As3Cd3Ga3InO4Sc3 in P2 / ML-r2SCAN+rVV10 / bulk modulus: 76 GPa
RuAl (110)/Ca-terminated CaTiO3 (010) interface / ML-r2SCAN+rVV10 with HSE06 band edges / electron barrier: 0.8 eV
NaSr2TcN4 in P63mc / ML-r²SCAN / electron effective mass: 1.7 m_e
zincblende MgS, point defect Zn_{i} / ML-r2SCAN with HSE06 band edges (remark: further charges may be stable) / transition level above valence band (+1/0): 3.3 eV
Ta (110)/Sc2Si2O7 (111) interface / ML-r2SCAN+rVV10 with HSE06 band edges / electron barrier: 1.8 eV
AlCu2NO2 in Pca21 / ML-r2SCAN+rVV10 / bulk modulus: 132 GPa
AlN (0001)–AuGa2 interface / ML-r2SCAN with HSE06 band edges (remark: this method failed a lab check) / electron barrier: 2.4 eV
(112)-oriented Ag8Cl40K8RhTl7 surface in P-1 / ML-r²SCAN / surface energy: 0.2 J/m2